# Values estimated by a neural network for possibly hypothetical materials (not first-principles results)

- Ba2CeAg2S5 (space group P21/c): ML-r2SCAN ion-clamped dielectric constant (r²SCAN) 7.14
- SrInCrO4 (space group I4mm): ML-HSE06 high-frequency dielectric constant 4.26
- GaSiSe (space group R-3m): ML-HSE06 high-frequency dielectric constant 7.73
- Mg2Zn9CdO12 (space group P21): ML-r2SCAN high-frequency dielectric constant 4.05
- BeWCN4 (space group P-31m): ML-r2SCAN ion-clamped dielectric constant (r²SCAN) 5.93
- CsRbSn2P2 (space group P-3m1): ML-r2SCAN and r2SCAN+rVV10 high-frequency dielectric constant 8.4
- LuHfO3Br (space group C2/m): ML-r2SCAN ion-clamped dielectric constant (r²SCAN) 3.94
- Ba2EuSbO6 (space group R-3): ML-r2SCAN ion-clamped dielectric constant (r²SCAN) 4.31
- BaSnCl4 (space group P1): ML-HSE06 high-frequency dielectric constant 3.52
- Zn3CdAg3AsS8 (space group Pmn21): ML-r2SCAN and r2SCAN+rVV10 high-frequency dielectric constant 6.57
- RbBeP (space group P4/nmm): ML-r2SCAN+rVV10 and HSE06 high-frequency dielectric constant 5.59
- BeFe3Mo4P4O24 (space group P21/c): ML-HSE06 high-frequency dielectric constant 3.71
- InHf3F15 (space group R-3c): ML-r2SCAN high-frequency dielectric constant 2.46
- BaMoF7 (space group Fdd2): ML-r2SCAN+U and HSE06 high-frequency dielectric constant 2.38
- Cr5In5Te6Se9 (space group Cmc21): ML-HSE06 high-frequency dielectric constant 9.8
- LaGeSe3 (space group P-31m): ML-r2SCAN ion-clamped dielectric constant (r²SCAN) 6.70
- Sr2SmInSe5 (space group Cmc21): ML-r2SCAN high-frequency dielectric constant 6.35
- Be8Zn4Te9Se3 (space group Fdd2): ML-HSE06 high-frequency dielectric constant 6.68
- SrGeS2 (space group I41): ML-r2SCAN ion-clamped dielectric constant (r²SCAN) 7.08
- MgGeTeO6 (space group P-31c): ML-HSE06 high-frequency dielectric constant 3.37
- RaGd2NiO5 (space group Immm): ML-HSE06 high-frequency dielectric constant 4.28
- NaFe(CO3)Br2 (space group Pnma): ML-HSE06 high-frequency dielectric constant 3.22
- Tl2CO (space group R-3m): ML-r2SCAN high-frequency dielectric constant 9.6
- Ba3Hf2MoO9 (space group C2/m): ML-HSE06 high-frequency dielectric constant 4.67
- BiInS3 (space group Pnma): ML-r2SCAN and r2SCAN+rVV10 high-frequency dielectric constant 8.7
- ordered AlSb0.5P0.5 (space group I-42d): ML-r2SCAN and r2SCAN+rVV10 high-frequency dielectric constant 8.9
- Ba2Ca2Bi2Se (space group I4/mmm): ML-HSE06 high-frequency dielectric constant 9.4
- LiErV4O12 (space group C2/c): ML-r2SCAN high-frequency dielectric constant 3.81
- LaSiTe3 (space group P21/c): ML-r2SCAN and r2SCAN+rVV10 high-frequency dielectric constant 9.3
- Cs10MnGa9O20(OH)4 (space group P1): ML-r2SCAN ion-clamped dielectric constant (r²SCAN) 3.14
- Na3P4 (space group R-3c): ML-r2SCAN ion-clamped dielectric constant (r²SCAN) 5.94
- Lu2Gd2GaAl3O12 (space group P-1): ML-HSE06 high-frequency dielectric constant 3.82